At the ML-r2SCAN level, BaSrAs2O7 (space group P321) shows a polaron effective mass m*p (electron) of 1.0 m0. At the ML-r2SCAN+rVV10 and r2SCAN level, ZnAl2Te3Se (space group #1) shows a polaron effective mass m*p (electron) of 0.33 m0. According to ML-r2SCAN+rVV10 and r2SCAN, Mg2SeS (space group #148) has a polaron effective mass m*p (electron) of 0.31 m0. At the ML-r2SCAN level, RaTaO2N (space group #99) shows a polaron effective mass m*p (electron) of 0.8 m0. According to ML-r2SCAN+rVV10 and r2SCAN, SrLaAsTe (space group R3m) has a polaron effective mass m*p (electron) of 0.4 m0. According to ML-r2SCAN+rVV10 and r2SCAN, Ca3B2O6 (space group C2/c) has a polaron effective mass m*p (electron) of 1.2 m0. At the ML-r2SCAN level, K6PbO5 (space group #107) shows a polaron effective mass m*p (electron) of 1.0 m0. According to ML-r2SCAN, PbHf3O8 (space group #111) has a polaron effective mass m*p (electron) of 1.1 m0. At the ML-r2SCAN level, CaSiP2 (space group #122) shows a polaron effective mass m*p (electron) of 0.7 m0. At the ML-r2SCAN+rVV10 and r2SCAN level, K2MoF2S2 (space group #15) shows a polaron effective mass m*p (electron) of 4 m0. According to ML-r2SCAN, NaTl2Cl5 (space group #15) has a polaron effective mass m*p (electron) of 3.4 m0. At the ML-r2SCAN level, Ca3Ga5P7 (space group P-43m) shows a polaron effective mass m*p (electron) of 0.4 m0. At the ML-r2SCAN+rVV10 and r2SCAN level, Sr2In4SbAs3 (space group #2) shows a polaron effective mass m*p (electron) of 0.14 m0. According to ML-r2SCAN+U, CoGaWO6 (space group P42nm) has a polaron effective mass m*p (electron) of 1.5 m0. According to ML-r2SCAN+rVV10 and r2SCAN, Na4SnTe4 (space group #114) has a polaron effective mass m*p (electron) of 0.6 m0. According to ML-r2SCAN, Ag2InGaSeS3 (space group #1) has a polaron effective mass m*p (electron) of 0.16 m0. At the ML-r2SCAN level, Li4ZnAlAs3 (space group #8) shows a polaron effective mass m*p (electron) of 0.36 m0. At the ML-r2SCAN level, Pb5ZnO6 (space group #12) shows a polaron effective mass m*p (electron) of 0.5 m0. According to ML-r2SCAN, AgAlTeSe (space group Cc) has a polaron effective mass m*p (electron) of 0.16 m0. At the ML-r2SCAN level, BaAl2Sb2O7 (space group #155) shows a polaron effective mass m*p (electron) of 2.9 m0. At the ML-r2SCAN+rVV10 and r2SCAN level, Ca4CuSe5 (space group R3m) shows a polaron effective mass m*p (electron) of 1.4 m0. According to ML-r2SCAN, BaY2ZnS5 (space group #140) has a polaron effective mass m*p (electron) of 0.7 m0. According to ML-r2SCAN, CdCaS2 (space group #156) has a polaron effective mass m*p (electron) of 0.31 m0. According to ML-r2SCAN, Hf2RuPdSb2 (space group #122) has a polaron effective mass m*p (electron) of 0.8 m0.